These calculated values have been blurred a little, so none is exact.

The entry for the pentatitanium trisilicide/aluminum phosphide (001) metal-semiconductor junction (remark: this method failed a lab check: a barrier's change between two contacts on one III–V crystal; this method failed a lab check: a barrier's change between two nitrides or other such compounds on Si or Ge) records the approximate r²SCAN with HSE06 band edges Schottky barrier height for holes as about 1.74 eV.
The approximate r²SCAN with HSE06 band edges value of the Schottky barrier height for holes for the titanium monosilicide/silicon(100) metal-semiconductor junction, with interfacial W (remark: this method failed its lab check) is about 0.58 eV.
The approximate r²SCAN with hybrid band edges prediction for the valence band offset E<sub>v</sub>(GaN) − E<sub>v</sub>(Sr<sub>0.8</sub>B<sub>0.2</sub>O<sub>1.1</sub>) of the amorphous Sr<sub>0.8</sub>B<sub>0.2</sub>O<sub>1.1</sub>/gallium nitride heterojunction (remark: a learned potential made the glass) is about 0.0 eV.
For a cubic Laves phase YNi<sub>2</sub>(111)/tetragonal germanium dioxide (101) stack (remark: this method failed a lab check: a barrier's change between two metals on one substrate), we find the approximate r²SCAN+rVV10 with HSE06 band edges Schottky barrier height for holes to be 3.29 eV.
When the Rh<sub>2</sub>Ge/silicon(110) metal-semiconductor junction is treated with approximate r²SCAN with HSE06 band edges, the Schottky barrier height for holes is 0.00 eV.
The short answer is that the approximate r²SCAN with HSE06 band edges Schottky barrier height for holes for the TiRh<sub>3</sub>/germanium(110) metal-semiconductor junction (remark: this method failed its lab check) is 0.1 eV.
With exchange and correlation described by approximate r²SCAN+rVV10 with HSE06 band edges, the Schottky barrier height for holes for the 1L-HfSe<sub>2</sub>/palladium(100) interface (remark: this method failed a lab check: a barrier's change between two contacts, against spectra) is about 1.10 eV.
System: P6/mmm ThNi2(10-11) on R3c LiTaO3(11-20) (remark: this method failed a lab check: a barrier's change between two metals on one substrate); functional: approximate r²SCAN+rVV10 with HSE06 band edges; Schottky barrier height for holes: 4.5 eV.
The short answer is that the approximate r²SCAN with HSE06 band edges Schottky barrier height for holes for the dicobalt silicide/silicon(111) metal-semiconductor junction, with interfacial Se (remark: this method failed its lab check) is 0.94 eV.
Our approximate r²SCAN+rVV10 with HSE06 band edges estimate of the Schottky barrier height for holes for Im-3m V(110) on I-42d SiO2(110) (remark: this method failed a lab check: a barrier's change between two metals on one substrate) is 5.29 eV.
According to approximate r²SCAN with HSE06 band edges, the Schottky barrier height for holes for the thallium/N-terminated diamond(111) metal-semiconductor junction (remark: this method failed its lab check) equals about 4.93 eV.
Turning to lead on amorphous hafnium silicate (remark: a learned potential made the glass; doubtful), the approximate r²SCAN with HSE06 band edges Schottky barrier height for holes amounts to 5.02 eV.
For the V<sub>3</sub>B<sub>2</sub>/6H-SiC(0001) metal-semiconductor junction (remark: this method failed its lab check), approximate r²SCAN with HSE06 band edges gives the Schottky barrier height for holes as 2.1 eV.
For the MoRh<sub>3</sub>/aluminum nitride (0001) metal-semiconductor junction (remark: this method failed its lab check), approximate r²SCAN with HSE06 band edges gives the Schottky barrier height for holes as about 2.3 eV.
With exchange and correlation described by approximate r²SCAN with HSE06 band edges, the Schottky barrier height for holes for the NbZn<sub>3</sub>/4H-SiC(000-1) metal-semiconductor junction (remark: this method failed its lab check) is about 1.3 eV.
